Estimated by a model fitted to DFT

Calculations on Re on Al's site next to Re on Al's site in θ-Al2O3 in C2/m with ML-predicted DFT-HSE06 yield a pair binding energy (Re_Al× + Re_Al× ⇌ (Re_Al-Re_Al)×, positive if bound) of 0.91 eV.
With ML-DFT-r2SCAN, we obtain for interstitial vanadium diffusion in 3C-silicon carbide in F4̄3m (+4 charge state) a migration barrier of 2.95 eV.